Approximate values from a learned model for known or invented materials (not simulated directly).

[ML-r²SCAN+rVV10 with HSE06 band edges] I4/mmm In(101) on C2/m As2Te3(100) (remark: this method failed a lab check): Ec − EF at the interface = 0.09 eV
[ML-r2SCAN meta-GGA] rhombohedral RaCaPb2O4 [#166], for T = 300 K: monoisotopic lattice thermal conductivity = 2.79 W/m·K
[an ML model of the study of a defect (r²SCAN, against HSE06's band edges, with one trapped carrier's self-interaction removed)] orthorhombic Ac3AlSe6 [#36], Ge(Se) (remark: further charges may be stable): ΔHf of the defect at EF = E_VBM + Eg/2 in its most favorable growth limit = 2.45 eV
[ML-r²SCAN+rVV10] Ba (110) on MgO (110) (remark: this method failed a lab check): work of separation W_sep = 1.46 J/m^2
[ML-HSE06 with spin–orbit coupling] Zn0.1875Cd0.8125Se/In0.5Ga0.5P heterostructure, pseudomorphic on GaAs(110) (remark: this method failed a lab check): conduction band offset ΔEc (positive if lower in Zn0.1875Cd0.8125Se) = 0.61 eV
[ML-r2SCAN meta-GGA] ZrCaB4 [Pbam]: predicted VBM–CBM gap = 0.00 eV
[ML-r²SCAN+rVV10] HfSi (001) (Pnma) on top of MgGeP2 (001) (I-42d) (remark: this method failed a lab check): work of separation W_sep = 2.07 J/m^2
[ML-r2SCAN meta-GGA] crystalline Pt3NbC4–a-ZrO2 interface (remark: a learned potential made the glass; this method failed a lab check): WF_eff = 4.41 eV
[ML-r2SCAN meta-GGA] rhombohedral SrTcF6 [#166] (remark: without LO-TO splitting): highest Γ-point phonon frequency = 629 cm-1
[ML-r2SCAN meta-GGA] SrAg8In4 [R-3m], neutral Sr vacancy, Sr-rich: ΔEf = 2.54 eV
[ML-r2SCAN meta-GGA] Ir3Sc on amorphous Al2O3 (remark: a learned potential made the glass; this method failed a lab check): WF_eff = 4.20 eV
[ML-r2SCAN meta-GGA] monoclinic Os2In5Ga8 [#9]: predicted VBM–CBM gap = 0.00 eV
[ML-DD-RSH-CAM] monoclinic Na3Tm2InSe6 [#12], Mn(In) (remark: further charges may be stable; 4f levels left out): (0/-) CTL above the VBM = 0.67 eV
[ML-r2SCAN meta-GGA] largely disordered CdPt on amorphous HfO2 (remark: a learned potential made the glass; this method failed a lab check): WF_eff = 4.54 eV
[ML-r²SCAN+rVV10] orthorhombic Sr2CuZn2 [#63]: predicted VBM–CBM gap = 0.00 eV
[ML-HSE06 hybrid DFT] Cu2ZnSnS4 [Pmn21], Al on Sn's site (remark: further charges may be stable): (0/-) CTL above the VBM = 0.07 eV
[ML-r2SCAN meta-GGA] monoclinic SnZr2O6 [#14]: predicted VBM–CBM gap = 3.92 eV
[ML-r²SCAN+rVV10] trigonal CaGa2Si2As2 [#164], temperature: 300: directionally averaged lattice thermal conductivity κl at 300 K for a monoisotopic composition (Peierls–Boltzmann equation, r2SCAN) = 15.6 W/m·K
[ML-r²SCAN+rVV10] Al2O3 (01-12) (R-3c) on top of ZrMo2O8 (20-1) (C2/c) (remark: this method failed a lab check): work of separation W_sep = 1.45 J/m^2
[ML-r2SCAN meta-GGA] monoclinic MoCo3Ni3 [#11]: bulk elastic modulus = 218 GPa
[ML-r²SCAN+rVV10 with HSE06 band edges] ZnTe (110) (F-43m)/CuAlO2 (10-10) (P63/mmc) heterointerface: valence band offset ΔEv (positive if lower in CuAlO2) = 1.16 eV
[ML-r2SCAN meta-GGA] (001) orthorhombic YbUPo4 surface [#44]: surface energy per unit area = 0.24 J/m^2
[ML-r2SCAN meta-GGA] cubic Lu4Cr7Ge6 [#229]: shear modulus of elasticity = 72 GPa
[ML-r2SCAN meta-GGA] Sc3PSe2 [Immm], P and Sc on each other's sites, charge: 0: close anti-site pair energy = 7.54 eV
[ML-r²SCAN with HSE06 band edges] Nb6C5 on CdTe(001) (remark: this method failed a lab check): Ec − EF at the interface = 0.33 eV
[ML-r²SCAN with HSE06 band edges] TaB on Si(001), with segregated O (remark: this method failed a lab check): Ec − EF at the interface = 0.49 eV
[ML-r2SCAN meta-GGA] orthorhombic La6PtGa2 [#71]: predicted VBM–CBM gap = 0.00 eV
[ML-r²SCAN+rVV10] amorphous As26Se65Te9 (remark: a learned potential made the glass): mass density (ρ) = 4.52 g cm⁻³
[ML-RPBE] Sr2PtCu3Ga4 [P-4m2], (114) surface: H adsorption energy (RPBE) = -0.23 eV
[ML-HSE06 hybrid DFT] La0.49Si0.43Ti0.08O1.755 glass (remark: a learned potential made the glass): predicted E_gap (incl. tail states) = 5.15 eV
[ML-r2SCAN meta-GGA] Ir6Ga2B [Fm-3m], (210) surface: OH adsorption energy (r2SCAN) = -0.47 eV
[ML-r²SCAN with hybrid band edges] Si covered by a-Be0.5Zr0.5O0.91N0.39 (remark: a learned potential made the glass; this method failed a lab check): ΔEc (Be0.5Zr0.5O0.91N0.39 minus Si) = 1.00 eV